Estimates for ideal, clean interfaces

We ran ML-estimated r2SCAN+rVV10 on the fcc Ag (111)/cubic DyH2 (110) interface and found that its work of separation is 1.56 J/m².